ML-r²SCAN predicts that Ga2(Se2O5)(SeO3)2 [C2/c, No. 15] has an electron polaron binding of 238 meV.
ML-r2SCAN+rVV10 and r2SCAN gives Ca(SSiN)F [Pnma] an electron polaron binding of 137 meV.
ML-r2SCAN+rVV10 and r2SCAN gives Tb2ErH6Cl3 [R-3m, No. 166] an electron polaron binding of 131 meV.
ML-r²SCAN predicts that strontium tantalum oxide (Sr5Ta4O15) [P-3m1, No. 164] has an electron polaron binding of 250 meV.
ML-r²SCAN gives BaMgNF [P4/nmm] an electron polaron binding of 106 meV.
ML-r2SCAN+rVV10 and r2SCAN gives AgAl5Te4Se4 [Imm2, No. 44] an electron polaron binding of 18 meV.
ML-r²SCAN predicts that radium palladium zirconium oxide (Ra2PdZrO6) [C2/m, No. 12] has an electron polaron binding of 106 meV.
ML-r2SCAN+rVV10 and r2SCAN gives Zn2InPS2 [Cmc21] an electron polaron binding of 16 meV.
ML-r²SCAN gives Tb2O2Se [P-3m1] an electron polaron binding of 80 meV.
ML-r2SCAN+rVV10 and r2SCAN predicts that MoP2Se6S2 [C2/m, No. 12] has an electron polaron binding of 14 meV.
ML-r²SCAN predicts that zinc hydride (ZnH2) [Pbcn, No. 60] has an electron polaron binding of 108 meV.
ML-r²SCAN predicts that ScGeNbO6 [P42nm] has an electron polaron binding of 236 meV.
ML-r²SCAN gives magnesium indium oxide (Mg2In2O5) [Ima2, No. 46] an electron polaron binding of 91 meV.
ML-r2SCAN+rVV10 and r2SCAN predicts that Y2Al6P2O15 [R32] has an electron polaron binding of 279 meV.
ML-r²SCAN predicts that lutetium titanium tantalum oxide (LuTiTaO6) [P42nm, No. 102] has an electron polaron binding of 337 meV.
ML-r²SCAN gives NaCaSn2(BO3)2F [Cc, No. 9] an electron polaron binding of 182 meV.
ML-r²SCAN predicts that neodymium europium copper sulfide (NdEuCuS3) [Pnma, No. 62] has an electron polaron binding of 36 meV.
ML-r²SCAN predicts that sodium manganese gold sulfide (Na11Mn2Au31S24) [R-3m, No. 166] has an electron polaron binding of 23 meV.
ML-r²SCAN predicts that Ca4ScTa2GaO12 [P-1] has an electron polaron binding of 247 meV.
ML-r²SCAN predicts that CuP2 [C2/c] has an electron polaron binding of 0 meV.
ML-r2SCAN+rVV10 and r2SCAN gives Ba6Na6Al2B6Sb9 [P63mc, No. 186] an electron polaron binding of 26 meV.
ML-r2SCAN+rVV10 and r2SCAN predicts that Mn2P7I [P21/m, No. 11] has an electron polaron binding of 15 meV.
ML-r²SCAN predicts that Lu2GeO5 [C2/c, No. 15] has an electron polaron binding of 125 meV.
ML-r²SCAN predicts that SrTm2O4 [Pnma] has an electron polaron binding of 166 meV.